Estimates for ideal, clean interfaces

Q: What does ML-predicted r²SCAN+rVV10 give for cubic TiRu (100)/trigonal La$_2$O$_2$S (0001) (remark: this method failed a lab check: work of separation)?
A: The work of separation is 1.89 J/m^2.

Task: estimate the ML-predicted r²SCAN+rVV10 result for the shcherbinaite-structured V$_2$O$_5$ (001)–RuAl (110) interface (remark: this method failed a lab check: a work of adhesion's change between two substrates).
Answer: work of separation 1.37 J/m^2

Task: estimate the ML-predicted r²SCAN+rVV10 result for bcc Cs (100)/orthorhombic Cr$_3$C$_2$ (001).
Answer: work of separation 0.72 J/m^2

Q: What does ML-predicted r²SCAN+rVV10 give for tetragonal CaMoO$_4$ (112)/triclinic Ca$_2$V$_2$O$_7$ (101)?
A: The work of separation is 0.85 J/m^2.